Calculated results with some random noise added

Compound; Symmetry; Case; Functional; Remark; Result
wurtzite AlN; -; lithium in place of one aluminum atom next to magnesium on the aluminum site; approximate HSE06; -; binding energy of the +1 complex 0.48 eV
monoclinic HfO2; P21/c; vacant Hf site directly beside the H_i defect; approximate HSE06; v_Hf(-4) may not be converged; energy released by the reaction v_Hf(-4) + H_i(+1) → v_Hf–H_i(-3) 2.86 eV
4H-SiC; -; Cl atom occupying a C site paired with Si at a C site; approximate HSE06; -; binding energy (positive if they attract) (Fermi level at the conduction band's bottom) 0.27 eV